Approximate values from a learned model for materials that may not exist (not simulated directly).

At the ML-r2SCAN+rVV10 with HSE06 band edges level, ML InSe on a TiSe$_2$ electrode (remark: this method failed a lab check) shows an electron barrier of 1.34 eV.
According to ML-r2SCAN meta-GGA, KPd$_2$Si$_2$ (I4/mmm) has an energy of formation of -0.35 eV/atom.
According to ML-r2SCAN meta-GGA, ScFe$_4$La$_2$ (021) (Pnnm) has a surface energy of 1.11 J/m2.
According to ML-r2SCAN with HSE06 band edges, antisite barium on the cobalt sublattice in BaCo$_2$B$_4$O$_{10}$ (P2$_1$/c) (under the most favorable growth conditions for the defect) (remark: further charges may be stable) has a formation energy with Fermi level in mid gap of 5.69 eV.
At the ML-r2SCAN meta-GGA level, melt-quenched amorphous Ga$_{19.1}$Ta$_{14.8}$Y$_{5.1}$O$_{36.6}$N$_{24.4}$ (remark: a learned potential made the glass) shows a formation energy of -2.00 eV/atom.
At the ML-r2SCAN meta-GGA level, Ti$_5$Nb$_2$ (I4/mmm) shows an energy of formation of 0.07 eV/atom.
According to ML-r2SCAN meta-GGA, Mg$_{12}$Co$_3$Cu$_2$GeSe$_6$ (P-31c) has an energy of formation of -0.65 eV/atom.
At the ML-r2SCAN+rVV10 level, melt-quenched amorphous boron niobium titanium oxide (B$_{0.51}$Nb$_{0.37}$Ti$_{0.12}$O$_{1.93}$) (remark: a learned potential made the glass) shows a Young's modulus of 57 GPa.